ML-r2SCAN with hybrid band edges gives amorphous Ge0.9Hf0.1O2 on monolayer MoSe2 (remark: a learned potential made the glass; this method failed a lab check) a CBM of Ge0.9Hf0.1O2 relative to MoSe2 of 0.40 eV.